Q: What does ML-r²SCAN give for NdNbO4 in C2/c?
A: The direction-averaged phonon thermal conductivity of the isotopically pure crystal at room temperature from the Boltzmann transport equation with r2SCAN is 4 W/mK.

Task: estimate the ML-r2SCAN+rVV10 with HSE06 band edges result for Re_Ge in ordered GeMo0.6W0.4S4 in Cc, monoclinic (growth conditions most conducive to defect formation) (remark: further charges may be stable).
Answer: defect formation enthalpy with the Fermi energy at midgap 1.8 eV

Task: estimate the ML-r2SCAN with HSE06's shift result for a-Ge0.28Sb0.44S0.28 (remark: a learned potential made the glass; this method failed a lab check).
Answer: estimated Tauc bandgap E_g 0.3 eV

Task: estimate the ML-r2SCAN+D3 result for a-Ge0.23Sb0.31S0.46 (remark: a learned potential made the glass).
Answer: form. energy -0.1 eV per atom

Q: What does ML-r2SCAN+rVV10 give for Ta2InS6 in Cm, monoclinic?
A: The ω_p is 1.7 eV.

Q: What does ML-HSE06 + SOC give for the Ge0.21875Si0.78125/GaP interface grown on GaAs(110) (remark: this method failed a lab check)?
A: The conduction band lineup (GaP measured from Si0.78125Ge0.21875) is 0.4 eV.

Q: What does ML-r²SCAN give for europia in Ia-3, cubic?
A: The hole effective mass m_h* is 6 m0.

Q: What does ML-r2SCAN+rVV10 give for bilayer In2Te5 (space group 15) (remark: this method failed a lab check)?
A: The separation energy per unit area is 0.28 J m⁻².